Surrogate-model predictions

At the ML-HSE06 level, the Ga_Hf-Re_Hf complex in HfZrO4 (Pc) (an ordered alloy) shows a fixed-charge binding energy (q = 0) of 0.27 eV.